Machine-learning estimates, not calculations

Crystal; Method; Remark; Work of separation [J/m²]
hexagonal NbN(10-10) on top of orthorhombic FeP2(010); estimated r2SCAN+rVV10; this method failed a lab check: work of separation; 1.49
tetragonal MnGa(001) on top of orthorhombic OsP2(101); estimated r2SCAN+rVV10; this method failed a lab check: work of separation; 3.44
Al3Sc(111) on N-ended tungsten carbide-type TaN(10−12); estimated r2SCAN+rVV10; this method has passed no lab check, and failed one on pairs that react; 2.91
trigonal CaMg2As2(10-11) on top of orthorhombic CaCl2(110); estimated r2SCAN+rVV10; -; 0.33
monoclinic Ni3Sn4(001) on top of antifluorite Rh2P(100); estimated r2SCAN+rVV10; -; 3.69
I4/mmm In(110) on R-3m KLaTe2(0001); estimated r2SCAN+rVV10; this method failed a lab check: work of separation; 0.44
Pbca ZnSb(010) on I-42d CuGaTe2(110); estimated r2SCAN+rVV10; -; 0.59
orthorhombic NiSi(001) on top of monoclinic MoO2(100); estimated r2SCAN+rVV10; -; 1.92
fcc Pd(111) on top of hexagonal CdSe(10-10); estimated r2SCAN+rVV10; this method failed a lab check: work of separation; 1.61
Cmmm Ta5B6(111) on F-43m GaP(110); estimated r2SCAN+rVV10; this method failed a lab check: work of separation; 2.02
bcc Nb(100) on top of B20 PdGa(100); estimated r2SCAN+rVV10; -; 3.25
L12 ThRh3(100) on top of orthorhombic CsPbBr3(010); estimated r2SCAN+rVV10; this method failed a lab check: work of separation; 1.57
bcc Li(100) on top of tetragonal Nb5Se4(110); estimated r2SCAN+rVV10; -; 1.32
P63mc CdBr2(0001) on P63mc GaN(10-10); estimated r2SCAN+rVV10; -; 0.3
I4/mmm ZrAl3(001) on Pm-3m TbMg(100); estimated r2SCAN+rVV10; -; 2.54
hexagonal MoN(10-10) on top of cubic SrF2(110); estimated r2SCAN+rVV10; this method failed a lab check: work of separation; 0.85
orthorhombic Ni3B(010) on top of fcc Ni(100); estimated r2SCAN+rVV10; -; 4.42
Fd-3m LaNi2(100) on Fm-3m YSe(100); estimated r2SCAN+rVV10; -; 1.46
hexagonal TiB2(10-12) on top of cubic PbTiO3(100); estimated r2SCAN+rVV10; this method failed a lab check: work of separation; 2.66
cubic SrHg(100) on top of β-Ba2TiO4(001); estimated r2SCAN+rVV10; this method failed a lab check: work of separation; 0.78
bcc Li(110) on top of orthorhombic KAs(001); estimated r2SCAN+rVV10; this method failed a lab check: work of separation; 0.41
hexagonal Ru(0001) on top of hexagonal Ni3N(10-11); estimated r2SCAN+rVV10; -; 4.34
P63/mmc Ti2AlC(0001) on P4/mmm NbIr(100); estimated r2SCAN+rVV10; -; 5.37
fcc Ag(110) on top of tetragonal CuAl2(211); estimated r2SCAN+rVV10; -; 2.19
cubic CoSi2(110) on top of delafossite PtCoO2(01-12); estimated r2SCAN+rVV10; -; 2.79
cubic AuZn(100) on top of zircon-type CaCrO4(100); estimated r2SCAN+rVV10; this method failed a lab check: work of separation; 1.1
NaTl-type LiGa(111) on top of WC-type MoP(0001); estimated r2SCAN+rVV10; -; 2.51
CsCl-type PrCd(100) on top of delafossite PtCoO2(0001); estimated r2SCAN+rVV10; -; 5.23
fcc Al(111) on top of pyrite-type RuSe2(100); estimated r2SCAN+rVV10; this method failed a lab check: work of separation; 1.33
bcc Na(110) on top of orthorhombic Y3Ge5(001); estimated r2SCAN+rVV10; -; 1.01
Pm-3m ScRh3(111) on Fd-3m Ge(111); estimated r2SCAN+rVV10; this method failed a lab check: work of separation; 2.82
P6/mmm CoSn(10-10) on Pmn21 WTe2(001); estimated r2SCAN+rVV10; -; 0.86